Surrogate-model predictions

## rock-salt GdSb(100)/orthorhombic V$_{3}$B$_{4}$(110) junction
ML-estimated r²SCAN+rVV10 results
ideal work of separation: 2.4 J/m^2

## orthorhombic MoP$_{2}$(010)/hexagonal Tm(0001) junction
ML-estimated r²SCAN+rVV10 results
ideal work of separation: 3.49 J/m^2

## hexagonal VP(10$\bar{1}$0)/hexagonal AuSn(10$\bar{1}$1) junction
ML-estimated r²SCAN+rVV10 results
ideal work of separation: 1.45 J/m^2

## P4/mmm FePt(101) on Pnma Fe3C(110)
ML-estimated r²SCAN+rVV10 results
ideal work of separation: 4.31 J/m^2

## rhombohedral MoB$_{2}$(10$\bar{1}$4)/orthorhombic InS(100) junction
ML-estimated r²SCAN+rVV10 results
remark: this method failed a lab check: work of separation
ideal work of separation: 1.16 J/m^2

## hexagonal ScB$_{2}$(10$\bar{1}$1)/orthorhombic ZnSiN$_{2}$(100) junction
ML-estimated r²SCAN+rVV10 results
remark: this method failed a lab check: work of separation
ideal work of separation: 2.33 J/m^2

## CsCl-type NdCd(111)/orthorhombic Si$_{2}$N$_{2}$O(100) junction
ML-estimated r²SCAN+rVV10 results
remark: this method failed a lab check: work of separation
ideal work of separation: 3.05 J/m^2

## F-43m NbRuSb(110) on Fm-3m BaS(100)
ML-estimated r²SCAN+rVV10 results
ideal work of separation: 0.9 J/m^2

## tetragonal Ti$_{5}$Si$_{4}$(001)/hexagonal Nb$_{4}$AlC$_{3}$(0001) junction
ML-estimated r²SCAN+rVV10 results
ideal work of separation: 3.86 J/m^2

## tetragonal CuAl$_{2}$(101)/hexagonal Al$_{5}$C$_{3}$N(0001) junction
ML-estimated r²SCAN+rVV10 results
remark: this method failed a lab check: work of separation
ideal work of separation: 1.17 J/m^2

## hexagonal MoS$_{2}$(0001)/cubic CdF$_{2}$(110) junction
ML-estimated r²SCAN+rVV10 results
ideal work of separation: 0.32 J/m^2

## P-3m1 PdTe2(0001) on P6422 TaSi2(0001)
ML-estimated r²SCAN+rVV10 results
ideal work of separation: 1.5 J/m^2

## hexagonal WSe$_{2}$(0001)/pyrite-type PtAs$_{2}$(110) junction
ML-estimated r²SCAN+rVV10 results
ideal work of separation: 0.34 J/m^2

## A15 Cr$_{3}$Si(111)/tetragonal Sn(110) junction
ML-estimated r²SCAN+rVV10 results
ideal work of separation: 2.96 J/m^2

## orthorhombic Sr$_{3}$GeO(100)/monoclinic TiS$_{3}$(001) junction
ML-estimated r²SCAN+rVV10 results
ideal work of separation: 1.36 J/m^2

## orthorhombic ZrSi(010)/bcc Na(100) junction
ML-estimated r²SCAN+rVV10 results
ideal work of separation: 0.96 J/m^2